A fitted model's guesses for materials that may not exist (not calculations):

YRu4B4 (I41/acd) / ML-r²SCAN / Debye temperature θD: 536 K
RbClO4 (Pnma) / ML-r²SCAN / Debye temperature θD: 198 K
Pd(AsF6)2 (P-1) / ML-r²SCAN+rVV10 / Debye temperature θD: 243 K
Hf3Ti4Cu6Ni3 (C2) / ML-r²SCAN / Debye temperature θD: 342 K
Y4Ti2CuNi9 (Pa-3) / ML-r²SCAN / Debye temperature θD: 337 K
Sr2GdTaO6 (P21/c) / ML-r²SCAN / Debye temperature θD: 446 K
Zr4Sn3Si (Pm) / ML-r²SCAN / Debye temperature θD: 330 K
KSn(C2O4)F (P21/c) / ML-r²SCAN+rVV10 / Debye temperature θD: 259 K
CaZrGa2 (Cmcm) / ML-r²SCAN / Debye temperature θD: 336 K
RhSF (P63mc) / ML-r²SCAN / Debye temperature θD: 306 K
Rb2Cd(SeS3)2 (R-3c) / ML-r²SCAN / Debye temperature θD: 199 K
Ca5Eu3F (I4/mcm) / ML-r²SCAN / Debye temperature θD: 181 K